| crystal | method | remark | electron barrier [eV] |
|---|---|---|---|
| P63/mmc Mg(0001) on I-42m Cu2CdSnTe4(101) | ML-r²SCAN+rVV10 with HSE06 band edges | this method failed a lab check | 0.09 |
| NiS(10-11)/MgAl2O4(111) interface, lattice match 2 | ML-r²SCAN+rVV10 with HSE06 band edges | this method failed a lab check | 4.55 |
| Fm-3m Pt(100) on P-43n Ag3PO4(110) | ML-r²SCAN+rVV10 with HSE06 band edges | this method failed a lab check | 0.69 |
| Co2Si(001)/WS2(0001) interface | ML-r²SCAN+rVV10 with HSE06 band edges | this method failed a lab check | 0.69 |
| Fm-3m Rh(100) on P-3m1 CaMg2Bi2(0001) | ML-r²SCAN+rVV10 with HSE06 band edges | this method failed a lab check | 0.38 |
| Au(111)/MoO3(100) interface | ML-r²SCAN+rVV10 with HSE06 band edges | this method failed a lab check | 0.26 |
| LaGa2(10-12)/Er2O2Se(01-11) interface | ML-r²SCAN+rVV10 with HSE06 band edges | this method failed a lab check; 4f levels left out | 0.76 |
| HoAs(100)/InBr(010) interface | ML-r²SCAN+rVV10 with HSE06 band edges | this method failed a lab check; 4f levels left out | 0.68 |
| I4/m Ti5Se4(110) on P4/nmm SnO(001) | ML-r²SCAN+rVV10 with HSE06 band edges | this method failed a lab check | -0.27 |
| Nd(0001)/BaTiF6(10-10) interface | ML-r²SCAN+rVV10 with HSE06 band edges | this method failed a lab check; 4f levels left out | 0.45 |
| Pm(0001)/Sr3P4(010) interface | ML-r²SCAN+rVV10 with HSE06 band edges | this method failed a lab check; 4f levels left out | 0.28 |
| P21/m ZrTe3(001) on R-3m NiCl2(0001) | ML-r²SCAN+rVV10 with HSE06 band edges | this method failed a lab check | 1.34 |
| TiC(100)/ScTaO4(010) interface | ML-r²SCAN+rVV10 with HSE06 band edges | this method failed a lab check | 1.95 |
| WSi2(001)/ZnGeAs2(100) interface | ML-r²SCAN+rVV10 with HSE06 band edges | this method failed a lab check | 0.73 |
| Im-3m Nb(110) on I-42d CuBSe2(101) | ML-r²SCAN+rVV10 with HSE06 band edges | this method failed a lab check | 1.46 |
| Nb2GaC(10-10)/HfS2(0001) interface | ML-r²SCAN+rVV10 with HSE06 band edges | this method failed a lab check | 0.25 |